Estimated by a model fitted to DFT

With ML-predicted r2SCAN+rVV10, we obtain for ThN(100)/IrAs3(100) (remark: this method failed a lab check: work of separation) a work per unit area to separate the interface into two free surfaces of 2.2 J/m2.

Calculations on AlGaN2(010) [wurtzite (10-10)]/LiCoO2(10-14) with ML-predicted r2SCAN+rVV10 yield a work per unit area to separate the interface into two free surfaces of 1.3 J/m2.

Calculations on P63/mmc Ru2B3(10-11) on Pa-3 PdAs2(100) with ML-predicted r2SCAN+rVV10 yield a work per unit area to separate the interface into two free surfaces of 2.4 J/m2.

With ML-predicted r2SCAN+rVV10, we obtain for NbGa3(101)/ZrS2(0001) (remark: this method failed a lab check: work of separation) a work per unit area to separate the interface into two free surfaces of 0.8 J/m2.

With ML-predicted r2SCAN+rVV10, we obtain for SnSe2(0001)/K2O(111) a work per unit area to separate the interface into two free surfaces of 0.4 J/m2.

Calculations on HfRu(100)/BaGeF6(10-10) with ML-predicted r2SCAN+rVV10 (remark: this method failed a lab check: work of separation) yield a work per unit area to separate the interface into two free surfaces of 2.6 J/m2.

Calculations on cubic CdSe(111)A/SrCl2(111) with ML-predicted r2SCAN+rVV10 yield a work per unit area to separate the interface into two free surfaces of 0.3 J/m2.

Calculations on Ag(100)/AlSb(110) with ML-predicted r2SCAN+rVV10 (remark: this method failed a lab check: work of separation) yield a work per unit area to separate the interface into two free surfaces of 1.2 J/m2.

With ML-predicted r2SCAN+rVV10, we obtain for Y3Ge5(011)/Cr5B3(101) a work per unit area to separate the interface into two free surfaces of 3.5 J/m2.

With ML-predicted r2SCAN+rVV10, we obtain for Ta3B2(110)/Sn(101) a work per unit area to separate the interface into two free surfaces of 3.4 J/m2.

Calculations on Pm-3m YB6(111) on Fddd TiSi2(010) with ML-predicted r2SCAN+rVV10 yield a work per unit area to separate the interface into two free surfaces of 2.3 J/m2.